| Formula | Symmetry | System | Theory | Remark | Result |
|---|---|---|---|---|---|
| Na3ReN3 | P2_1/c, No. 14 | manganese substituting for rhenium | ML-hybrid DFT (HSE06) | further charges may be stable | transition level above valence band (0/-1) 1.62 eV |
| FeCu4Ag2Cl12 | P1, No. 1 | - | ML-r2SCAN+U+rVV10 | - | hole mass 5.1 m_e |